Surrogate-model predictions

Within ML-predicted HSE06, P on Si's site next to interstitial vanadium (V, which isn't a vacancy) in HfSiO4 (space group I41/amd) is found to have a binding energy E<sub>b</sub> (P<sub>Si</sub><sup>+</sup> + vanadium<sub>i</sub><sup>-</sup> → (P<sub>Si</sub>-vanadium<sub>i</sub>)<sup>0</sup>, isolated defects minus complex) of 1.66 eV.

Within surrogate HSE06, the complex formed by a substitutional Be impurity at the Si site and a substitutional Te impurity at the Si site in 4H-CSi (space group #186) is found to have a binding energy E<sub>b</sub> (neutral pair from neutral constituents, isolated defects minus complex) of 5.16 eV.

Within surrogate HSE06, the complex formed by a substitutional As impurity at the Si site and a N vacancy in sinoite (N<sub>2</sub>OSi<sub>2</sub>) is found to have a binding energy E<sub>b</sub> (neutral pair from neutral constituents, isolated defects minus complex) of 4.07 eV.

Within surrogate HSE06, the complex formed by a substitutional Si impurity at the O site and a substitutional Ta impurity at the In site in bixbyite In<sub>2</sub>O<sub>3</sub> is found to have a binding energy E<sub>b</sub> (Si<sub>O</sub><sup>6+</sup> + Ta<sub>In</sub><sup>2+</sup> → (Si<sub>O</sub>-Ta<sub>In</sub>)<sup>8+</sup>, isolated defects minus complex) of -2.89 eV.

Within surrogate HSE06, Cl on N's site next to Cl on N's site in wurtzite GaN (space group P63mc) is found to have a binding energy E<sub>b</sub> (Cl<sub>N</sub><sup>0</sup> + Cl<sub>N</sub><sup>0</sup> → (Cl<sub>N</sub>-Cl<sub>N</sub>)<sup>0</sup>, isolated defects minus complex) of 0.19 eV.

Within estimated HSE06, the complex formed by a substitutional Cd impurity at the Sc site and a substitutional Hf impurity at the Sc site in cubic O<sub>3</sub>Sc<sub>2</sub> is found to have a binding energy E<sub>b</sub> (Fermi level at the conduction band minimum, isolated defects minus complex) of -0.02 eV.

The complex formed by a substitutional K impurity at the Zr site and a substitutional Ta impurity at the Hf site in HfO<sub>4</sub>Zr (space group #7) (compositionally ordered alloy) was studied in surrogate HSE06, where its binding energy E<sub>b</sub> (Fermi level in the middle of the gap, isolated defects minus complex) equals 0.74 eV.

Within surrogate HSE06, Mn on In's site next to Sr on Ga's site in InGaZnO4 (space group P2/m) (an ordered alloy) is found to have a binding energy E<sub>b</sub> (Mn<sub>In</sub><sup>+</sup> + Sr<sub>Ga</sub><sup>0</sup> → (Mn<sub>In</sub>-Sr<sub>Ga</sub>)<sup>+</sup>, isolated defects minus complex) of 0.58 eV.

The complex formed by a substitutional Nb impurity at the Al site and a substitutional Si impurity at the Al site in θ-Al<sub>2</sub>O<sub>3</sub> was studied in surrogate HSE06, where its binding energy E<sub>b</sub> (Nb<sub>Al</sub><sup>2+</sup> + Si<sub>Al</sub><sup>+</sup> → (Nb<sub>Al</sub>-Si<sub>Al</sub>)<sup>3+</sup>, isolated defects minus complex) equals -0.85 eV.

The complex formed by a substitutional B impurity at the Al site and a substitutional Y impurity at the Al site in rhombohedral AlLaO<sub>3</sub> was studied in estimated HSE06, where its binding energy E<sub>b</sub> (B<sub>Al</sub><sup>+</sup> + Y<sub>Al</sub><sup>+</sup> → (B<sub>Al</sub>-Y<sub>Al</sub>)<sup>2+</sup>, isolated defects minus complex) equals 0.59 eV.

Within surrogate HSE06, the complex formed by a substitutional Nb impurity at the Al site and Cl in an interstitial position in wurtzite AlN (space group #186) is found to have a binding energy E<sub>b</sub> (Nb<sub>Al</sub><sup>+</sup> + Cl<sub>i</sub><sup>-</sup> → (Nb<sub>Al</sub>-Cl<sub>i</sub>)<sup>0</sup>, isolated defects minus complex) of 1.64 eV.

The complex formed by a substitutional In impurity at the Zr site and a substitutional Si impurity at the Zr site in baddeleyite (O<sub>2</sub>Zr) was studied in ML-estimated HSE06, where its binding energy E<sub>b</sub> (neutral pair from neutral constituents, isolated defects minus complex) equals 0.76 eV.